Machine-learned estimates follow: all values approximate what the named method would give, and none is a calculation or measurement. Some random noise has been added.

In this work, the film-substrate work of separation (including relaxation, with the impurity remaining on the surface where it is more stable) for Pd2Si(11-21) (Fe2P structure) coated with Sb(0001), with B at 1.86 monolayer coverage at the boundary (remark: not checked against measurements) at the estimated r2SCAN level is about 0.3 J/m2.
Question: For the CuAu(101)/C54-type TiSi2(111) stack with Mg impurities at 7.4e14 cm⁻² between the layers (remark: this method has passed no lab check, and failed one on pairs that react), what is the interfacial work of separation in estimated r2SCAN+rVV10? Answer: about 2.1 J/m².
This section concerns W(110) deposited over 7.3 atoms/nm² of O on Sc2O3(110) (bixbyite structure) (remark: this method failed a lab check: a work of adhesion's change between two substrates), whose relaxed work of separation (cost per unit area of detaching the film, with the impurity on the more favourable face) in estimated r2SCAN+rVV10 is about 1.7 J/m2.
Our estimated r2SCAN estimate of the work of separation after relaxation for the Rh(001)/bixbyite-type In2O3(110) stack with 11.0 atoms of O per square nanometre between the layers (remark: not checked against measurements) is 0.1 J/m².
With exchange and correlation described by estimated r2SCAN, the work of separation after relaxation for the Os(0001)/rutile-type GeO2(110) stack with C impurities at 1.4e14 cm⁻² between the layers (remark: not checked against measurements) is 0.91 J/m².
The predicted relaxed interfacial work of separation for the interface between In(101) and fluorite-type NiSi2(110) containing C at 9.8 atoms per nm² (remark: this method has passed no lab check, and failed one on pairs that react), using estimated r2SCAN+rVV10, is 1.1 J/m2.
As for the interface between Ag(111) and Ti-ended Mn5Si3-type Ti5Si3(10-11) containing Si impurities at 4.1e14 cm⁻² (remark: not checked against measurements), the relaxed separation work (lower of the values for leaving the impurity on the film or on the substrate) with estimated r2SCAN comes out at 1.66 J/m².
Evaluating the work of separation for Ru(0001) in contact with corundum-type In2O3(0001) across an interface containing 12.7 Mn atoms per square nanometre (remark: this method failed a lab check: a work of adhesion's change between two substrates) with estimated r2SCAN+rVV10 gives 4.0 J/m2.
Here the work of separation for a film of Ag(111) on α-MoB-type MoB(112) with 10.4 C atoms per square nanometre at the interface (remark: this method has passed no lab check, and failed one on pairs that react) is given by estimated r2SCAN+rVV10 as 1.3 J/m2.
Modelling In(101) on Al-ended aluminium diboride-type AlB2(0001) with 8.6 S atoms per square nanometre where the two meet (remark: this method has passed no lab check, and failed one on pairs that react) with estimated r2SCAN+rVV10, one finds that the relaxed separation energy per unit area is 0.4 J/m2.
[estimated r2SCAN+rVV10] The relaxed separation energy per unit area for the Al3Sc(111)-on-rutile-type MgF2(110) interface carrying O at a dose of 2.5e14 cm^-2 (remark: this method failed a lab check: a work of adhesion's change between two substrates) is 0.56 J/m².
The estimated r2SCAN functional places the separation energy per unit area (after relaxation, impurity kept on the side that minimizes the energy) for Ag(111) bonded to YB6(111) (calcium hexaboride structure) with O at a dose of 6.9e14 cm^-2 in between (remark: not checked against measurements) at 0.1 J/m².
In this work, the interfacial work of separation (both surfaces relaxed, impurity retained by the one that binds it more strongly) for an interface holding 9.0e14 atoms/cm² of N between AgMg(110) and TiSi-ended Mn5Si3-type Ti5Si3(10-11) (remark: not checked against measurements) at the estimated r2SCAN level is 1.29 J/m².
For Au(111) on YOF(0001) (rhombohedral oxyfluoride structure) with F at an areal density of 2.0 nm^-2 between them (remark: this method failed a lab check: a work of adhesion's change between two substrates), we find the estimated r2SCAN+rVV10 relaxed work of adhesion to be about 0.7 J/m2.
